Task: estimate the ML-r2SCAN with HSE06 band edges result for a vanadium interstitial in monazite-type VNdO4 (at the chemical potential limit most favorable to the defect) (remark: further charges may be stable).
Answer: formation energy in the +2 charge state with the Fermi level at the valence band maximum -4.48 eV

Q: What does ML-r2SCAN+rVV10 with HSE06 band edges give for Cr on Mg's site in MgZnTeSe [R3m] (in the growth that favours it most) (remark: further charges may be stable)?
A: The formation energy in the +2 charge state with the Fermi level at the valence band maximum is 0.85 eV.

Q: What does ML-r2SCAN with HSE06 band edges give for S on the Ba site in HfBa2OS3 [Pnma, No. 62] (at the chemical potential limit most favorable to the defect) (remark: further charges may be stable)?
A: The formation energy in the +2 charge state with the Fermi level at the valence band maximum is 1.10 eV.

Q: What does ML-r2SCAN with HSE06 band edges give for S replacing F in ordered Ba0.25Sr0.75F2 [Pm-3m, No. 221] (at the chemical potential limit most favorable to the defect) (remark: further charges may be stable)?
A: The formation energy in the +2 charge state with the Fermi level at the valence band maximum is -2.75 eV.

Task: estimate the ML-r2SCAN+rVV10 with HSE06 band edges result for a Te monovacancy in SrTeSe3 [Pnma, No. 62] (at the chemical potential limit most favorable to the defect) (remark: further charges may be stable).
Answer: formation energy in the +2 charge state with the Fermi level at the valence band maximum 0.36 eV

Q: What does ML-r2SCAN with HSE06 band edges give for C on O's site in Bi3(TeO6)(BO3) [P63] (in the growth that favours it most) (remark: further charges may be stable)?
A: The formation energy in the +2 charge state with the Fermi level at the valence band maximum is 1.85 eV.

Task: estimate the ML-r2SCAN+rVV10 with HSE06 band edges result for Te on the Ag site in ScAgTe2 [Fd-3m, No. 227] (at the chemical potential limit most favorable to the defect) (remark: further charges may be stable).
Answer: formation energy in the +2 charge state with the Fermi level at the valence band maximum 1.36 eV

Task: estimate the ML-r2SCAN with HSE06 band edges result for In replacing O in NaH2As3O9 [P-1, No. 2] (at the chemical potential limit most favorable to the defect) (remark: further charges may be stable).
Answer: formation energy in the +2 charge state with the Fermi level at the valence band maximum -1.54 eV